These calculated values have been blurred a little, so none is exact.

Within the approximate hybrid DFT (HSE06) approximation, the binding energy for neutral defects (> 0 is attractive) for Si replacing As adjacent to Si replacing As in GaAs takes the value about 0.37 eV.
Approximate hybrid DFT (HSE06) puts the binding energy for neutral defects (> 0 is attractive) for F at an interstitial site adjacent to F at an interstitial site in Ge at about 1.2 eV.
Going by approximate hybrid DFT (HSE06), the binding energy for neutral defects (> 0 is attractive) for F replacing O adjacent to Na replacing Mg in MgO should be about 7.20 eV.
In the case of Ge replacing Zr adjacent to Ge replacing Zr in monoclinic ZrO₂, the binding energy for neutral defects (> 0 is attractive) from approximate hybrid DFT (HSE06) is about 0.78 eV.
We consider Ba replacing Hf adjacent to Cu at an interstitial site in m-HfO₂ (remark: the host may rearrange around Ba_Hf(0)), for which the approximate hybrid DFT (HSE06) binding energy for neutral defects (> 0 is attractive) is 5.7 eV.
